Surrogate-model predictions for materials that may not exist:

When amorphous Si86La14 oxynitride with 34% N is calculated with ML-r2SCAN with HSE06's shift (remark: a learned potential made the glass; this method failed a lab check), the RI at 633 nm is 1.76.
We ran ML-DFT (r2SCAN) on monoclinic Cu-Zn-Sc compound Cu$_{2}$ZnSc [Cm] and found that its volume-normalized absorption cross section of a small nanosphere in water (400–700 nm) is 21 μm²/μm³.
We ran ML-DFT (r2SCAN) on TiTa3N6 [P63/mcm] and found that its total density of states (TDOS) at E$_{F}$ is 0.30 per eV per atom.
When Pb(111)/ZnGa$_{2}$O$_{4}$(001) is calculated with ML-r2SCAN+rVV10 (remark: this method failed a lab check), the contact angle (CA) is 62 °.
When Ag2MnSiS4 [Pmn21] (at 300 K) is calculated with ML-DFT (r2SCAN), the κ$_{ph}$ with boundary scattering for 100 nm grains is 0.6 W/m·K.
We ran ML-DFT (r2SCAN) on orthorhombic SrAgPO$_{4}$ [Cmcm] and found that its ⟨ħω_LO⟩ is 42 meV.
When YIn4 [Imma] is calculated with ML-DFT (r2SCAN), the wavelength of the reflectance dip is 532 nm.
When tetragonal La$_{3}$Ta$_{2}$As$_{2}$P$_{4}$ [I4/mmm] is calculated with ML-DFT (r2SCAN), the interband contribution to ε$_{2}$ at 5 eV is 10.
When orthorhombic Al$_{5}$As$_{2}$PTe$_{3}$ [Pmm2] is calculated with ML-DFT (r2SCAN), the energy harvesting figure of merit in the optimum orientation is 0.1 GPa.
We ran ML-r2SCAN shifted to the HSE06 gap on rhombohedral calcium europium vanadium oxide Ca$_{2}$EuV$_{2}$O$_{8}$ [R$\bar{3}$m] and found that its α$_{dir}$(589 nm) is 14 per μm.
We ran ML-DFT (PBEsol) on rhombohedral ordered Cs$_{1.5}$Rb$_{1.5}$Zr$_{3}$Sc$_{7}$S$_{15}$ [R3m] and found that its magnetization M is 0.00 Bohr magnetons per atom.
We ran ML-DFT (r2SCAN) on tetragonal lutetium vanadium oxide LuVO$_{4}$(110) [I4$_{1}$/amd] (from the bulk band edges) and found that its conduction band minimum below the vacuum level is 5.0 eV.